Formula; Functional; Interface energy [J/m²]
PtBi on O-terminated diamond(001); ML-r2SCAN meta-GGA; -1.12
HfPd3 on Ga2AsSb(001); ML-r2SCAN meta-GGA; 0.98
ScNi2 on AlGaSb2(001); ML-r2SCAN meta-GGA; 0.36
F-terminated diamond(001) contacted by Ru; ML-r2SCAN meta-GGA; -0.89
GaSb(110) contacted by Ti2N; ML-r2SCAN meta-GGA; 1.11
diamond(001) contacted by TaC; ML-r2SCAN meta-GGA; 4.77
Cd2SeTe(110) contacted by Ti5Si3; ML-r2SCAN meta-GGA; 0.66
CdS(0001) contacted by YCu2; ML-r2SCAN meta-GGA; -1.90